Q: What does an ML model of a dielectric-dependent hybrid + spin-orbit coupling give for La0.5Bi0.5Al0.5Sc0.5O3/Y0.5Bi0.5GaO3 on KTaO3(001) (remark: this method failed a lab check)?
A: The conduction band offset of Y0.5Bi0.5GaO3 with respect to La0.5Bi0.5Al0.5Sc0.5O3 is 0.58 eV.

Q: What does an ML model of a dielectric-dependent hybrid + spin-orbit coupling give for SrTiO3/PbSnO3 on a (001) LSAT substrate (remark: this method failed a lab check)?
A: The conduction band offset of PbSnO3 with respect to SrTiO3 is 0.10 eV.